This document contains no calculations or measurements, only machine-learned estimates of what each named method would give. Some random noise has been added.

Note that the ML-predicted r2SCAN work of separation for the W(110)/rock salt-type TaN(110) stack with 0.92 ML of Mn between the layers (remark: not checked against measurements) is about 4.72 J/m².
Here the relaxed work of separation (impurity left on the energetically preferred surface) for the Tl(0001)/KBr(001) (rock salt structure) junction incorporating 1.3e15 P atoms per square centimetre (remark: this method failed a lab check: a work of adhesion's change between two substrates) is given by ML-predicted r2SCAN+rVV10 as 0.4 J/m².
Next is In(101) on Nb-ended NbB2(0001) (aluminium diboride structure) with O at 0.62 monolayer coverage between them (remark: this method has passed no lab check, and failed one on pairs that react), where ML-predicted r2SCAN+rVV10 puts the separation energy per unit area (after relaxation, impurity kept on the side that minimizes the energy) at 1.40 J/m2.
What does ML-predicted r2SCAN give for the relaxed adhesion energy (work per area to split the interface, minimized over which surface keeps the impurity) of the Pt(111)/O-ended delafossite-type PtCoO2(0001) stack with H impurities at 8.3e14 cm⁻² between the layers (remark: not checked against measurements)? 0.89 J/m².
Checked the ML-predicted r2SCAN+rVV10 work of separation after relaxation for the Bi(0001)-on-Ti-ended Ti2AlN(0001) (211 MAX structure) interface carrying 4.9 Cl atoms per square nanometre (remark: this method has passed no lab check, and failed one on pairs that react) and got 0.8 J/m2.
ML-predicted r2SCAN predicts the relaxed adhesion energy (work per area to split the interface, minimized over which surface keeps the impurity) for the Ag(111)/TaN(10-11) (ε-TaN structure) stack with Mn impurities at 6.6e14 cm⁻² between the layers (remark: not checked against measurements) to be about 1.9 J/m2.
If you need the work of separation for Ga(010)/CoSi(001) (FeSi structure) with Cl at 1.38 monolayer coverage between film and substrate (remark: this method has passed no lab check, and failed one on pairs that react), ML-predicted r2SCAN+rVV10 gives 1.0 J/m².
